junction between SrGeO₃ and LaGa₀.₇₅Al₀.₂₅O₃, pseudomorphic on SrTiO₃(001) / an ML model of a dielectric-dependent hybrid+SOC (remark: this method failed a lab check) / valence band discontinuity ΔE_v (positive if higher in the first layer): 0.03 eV
La0.5Y0.5ScO3/PbSnO3 on LaYO3(001) / an ML model of a dielectric-dependent hybrid+SOC (remark: this method failed a lab check) / valence band discontinuity ΔE_v (positive if higher in the first layer): -0.47 eV
junction between La₀.₅Y₀.₅Al₀.₅In₀.₅O₃ and K₀.₅Ag₀.₅Ta₀.₅Nb₀.₅O₃, pseudomorphic on AgTa₀.₇₅Nb₀.₂₅O₃(001) / an ML model of a dielectric-dependent hybrid+SOC (remark: this method failed a lab check) / valence band discontinuity ΔE_v (positive if higher in the first layer): -0.53 eV
β-Al0.5In0.25Ga1.25O3/β-Al1.25Ga0.75O3 on β-Ga2O3(001) / an ML model of a dielectric-dependent hybrid+SOC (remark: this method failed a lab check) / valence band discontinuity ΔE_v (positive if higher in the first layer): 0.25 eV
junction between La₀.₅Y₀.₅Sc₀.₂₅In₀.₇₅O₃ and Ba₀.₅Sr₀.₅Sn₀.₇₅Ge₀.₂₅O₃, pseudomorphic on Ba₀.₅Pb₀.₅Zr₀.₂₅Sn₀.₇₅O₃(001) / an ML model of a dielectric-dependent hybrid+SOC (remark: this method failed a lab check) / valence band discontinuity ΔE_v (positive if higher in the first layer): 0.36 eV
junction between β-Ga₁.₂₅Al₀.₇₅O₃ and β-Al₁.₂₅In₀.₅Ga₀.₂₅O₃, pseudomorphic on β-Ga₂O₃(−201) / an ML model of a dielectric-dependent hybrid+SOC (remark: this method failed a lab check) / valence band discontinuity ΔE_v (positive if higher in the first layer): -0.22 eV
junction between LaY₀.₇₅Al₀.₂₅O₃ and KSb₀.₅Nb₀.₅O₃, pseudomorphic on SrTiO₃(001) / an ML model of a dielectric-dependent hybrid+SOC (remark: this method failed a lab check) / valence band discontinuity ΔE_v (positive if higher in the first layer): 0.49 eV
SrTi0.75Ge0.25O3/KNbO3 on LaGaO3(001) / an ML model of a dielectric-dependent hybrid+SOC (remark: this method failed a lab check) / valence band discontinuity ΔE_v (positive if higher in the first layer): 0.16 eV